Surrogate-model predictions

Calculations on LaPb3 (100) [Pm-3m] on NiSi (001) [Pnma] with ML-estimated r2SCAN+rVV10 yield a work of separation of 2.1 J m⁻².
With ML-estimated r2SCAN+rVV10, we obtain for Lu (10-11) [P63/mmc] on Cu (110) [Fm-3m] a work of separation of 3.45 J m⁻².
With ML-estimated r2SCAN+rVV10, we obtain for PrH2 (111) [Fm-3m] on TaNi3 (100) [Pmmn] a work of separation of 2.65 J m⁻².
With ML-estimated r2SCAN+rVV10, we obtain for ZrW2 (100) [Fd-3m] on Cu3TaSe4 (100) [P-43m] (remark: this method failed a lab check: work of separation) a work of separation of 2.2 J m⁻².
With ML-estimated r2SCAN+rVV10, we obtain for VNi3 (001) [I4/mmm] on TbZn (110) [Pm-3m] a work of separation of 3.63 J m⁻².
Calculations on Pm-3m YPt3(110) on Pm-3m LaMg(110) with ML-estimated r2SCAN+rVV10 yield a work of separation of 4.68 J m⁻².
With ML-estimated r2SCAN+rVV10, we obtain for K(110) on Ta2O5(100) (B-type pentoxide structure) (remark: this method failed a lab check: a work of adhesion's change between two substrates) a work of separation of 0.85 J m⁻².
With ML-estimated r2SCAN+rVV10, we obtain for Sr2Nb5O9 (001) [P4/mmm] on Y6WO12 (11-20) [R-3] (remark: this method failed a lab check: work of separation) a work of separation of 1.43 J m⁻².
Calculations on InBi (001) [P4/nmm] on MnGa (001) [P4/mmm] with ML-estimated r2SCAN+rVV10 yield a work of separation of 1.72 J m⁻².
Calculations on HfSiS (001) [P4/nmm] on In (001) [I4/mmm] with ML-estimated r2SCAN+rVV10 yield a work of separation of 0.42 J m⁻².
With ML-estimated r2SCAN+rVV10, we obtain for Fd-3m Ti2C(110) on I4/m Nb5Se4(100) a work of separation of 2.4 J m⁻².
With ML-estimated r2SCAN+rVV10, we obtain for Ti2C (111) [Fd-3m] on Ca4P2O (001) [I4/mmm] (remark: this method failed a lab check: work of separation) a work of separation of 1.47 J m⁻².
With ML-estimated r2SCAN+rVV10, we obtain for ScGe (001) [Cmcm] on LuIr2 (111) [Fd-3m] a work of separation of 3.47 J m⁻².
With ML-estimated r2SCAN+rVV10, we obtain for Ca2SiO4 (100) [Pnma] on RbHoSe2 (10-11) [R-3m] a work of separation of 0.78 J m⁻².
With ML-estimated r2SCAN+rVV10, we obtain for a Ca (001) coating on matlockite-structured BiOCl (001) (remark: this method failed a lab check: a work of adhesion's change between two substrates) a work of separation of 0.82 J m⁻².
Calculations on LaNi2 (111) [Fd-3m] on FeNi3 (110) [Pm-3m] with ML-estimated r2SCAN+rVV10 yield a work of separation of 3.1 J m⁻².
Calculations on Ti5Te4 (110) [I4/m] on CuBSe2 (110) [I-42d] with ML-estimated r2SCAN+rVV10 (remark: this method failed a lab check: work of separation) yield a work of separation of 0.33 J m⁻².
Calculations on ZnSnP2 (110) [I-42d] on ErNiSb (110) [F-43m] with ML-estimated r2SCAN+rVV10 yield a work of separation of 1.74 J m⁻².
With ML-estimated r2SCAN+rVV10, we obtain for Fm-3m Co(100) on P3121 IrGe4(10-10) a work of separation of 3.43 J m⁻².
With ML-estimated r2SCAN+rVV10, we obtain for PtTe2 (0001) [P-3m1] on As (0001) [R-3m] a work of separation of 0.35 J m⁻².
With ML-estimated r2SCAN+rVV10, we obtain for AuSn (10-10) [P63/mmc] on ScRh3 (100) [Pm-3m] a work of separation of 2.78 J m⁻².
Calculations on YSi2 (10-10) [P6/mmm] on K2SiF6 (111) [Fm-3m] with ML-estimated r2SCAN+rVV10 (remark: this method failed a lab check: work of separation) yield a work of separation of 0.18 J m⁻².
With ML-estimated r2SCAN+rVV10, we obtain for Rh (100) [Fm-3m] on La4Ti3O12 (10-14) [R-3] (remark: this method failed a lab check: work of separation) a work of separation of 1.44 J m⁻².
Calculations on ZrTe3 (001) [P21/m] on Cu2ZnGeTe4 (001) [I-4] with ML-estimated r2SCAN+rVV10 (remark: this method failed a lab check: work of separation) yield a work of separation of 0.33 J m⁻².